| formula | space group | functional | solar absorptance of an opaque sample [%] |
|---|---|---|---|
| tetragonal LaRh2Zn4 | P42/mnm | ML-r2SCAN | 38 |
| Zr2Ge2TeS | P4mm | ML-r2SCAN | 54 |
| TmV14FeRu | Cmm2 | ML-r2SCAN | 36 |
| monoclinic Ni3CoS8 | C2/m | ML-r2SCAN+rVV10 | 47 |
| rhombohedral Ta2Ti3Ge | R-3m | ML-r2SCAN | 41 |
| monoclinic LaGa2Ni4PdO2 | Pm | ML-r2SCAN | 48 |
| Y10RuIn3 | P63/mmc | ML-r2SCAN | 44 |
| Ba4Ge | I4/m | ML-r2SCAN | 53 |
| rhombohedral Sr2Ni5Si3 | R-3 | ML-r2SCAN | 43 |
| orthorhombic Ca6In5 | Immm | ML-r2SCAN | 36 |
| Al2InGe | Pmm2 | ML-r2SCAN | 21 |
| cubic Ca4CuAu3 | Fd-3m | ML-r2SCAN | 32 |